{"formula": "orthorhombic LiBi(CO3)2", "sg": "No. 39", "xc": "ML-rev-vdW-DF2", "predicted band gap [eV]": 3.6}